glassy Si<sub>0.7</sub>Sr<sub>0.3</sub>O<sub>1.551</sub>N<sub>0.099</sub> by ML-r2SCAN (remark: a learned potential made the glass) → predicted gap with tail states 3.82 eV
amorphous As51Ga9Si9Te31 by ML-r²SCAN+D3 (remark: a learned potential made the glass) → predicted gap without tail states 1.22 eV
glassy Si<sub>30</sub>As<sub>23</sub>Se<sub>47</sub> by ML-r²SCAN+D3 (remark: a learned potential made the glass) → predicted gap without tail states 2.01 eV
glassy 59.8SrO·14.9Al<sub>2</sub>O<sub>3</sub>·25.3SiO<sub>2</sub> by ML-r2SCAN (remark: a learned potential made the glass) → predicted gap with tail states 3.89 eV
amorphous Ga15Se67S18 by ML-r²SCAN+D3 (remark: a learned potential made the glass) → predicted gap without tail states 1.34 eV
glassy Si<sub>15</sub>As<sub>15</sub>Te<sub>70</sub> by ML-r²SCAN+D3 (remark: a learned potential made the glass) → predicted gap without tail states 1.09 eV
glassy Si<sub>0.48</sub>Al<sub>0.35</sub>Y<sub>0.17</sub>O<sub>1.588</sub>N<sub>0.101</sub> by ML-r2SCAN (remark: a learned potential made the glass) → predicted gap with tail states 4.06 eV
glassy Ge<sub>14</sub>Si<sub>15</sub>Te<sub>71</sub> by ML-r²SCAN+D3 (remark: a learned potential made the glass) → predicted gap without tail states 1.05 eV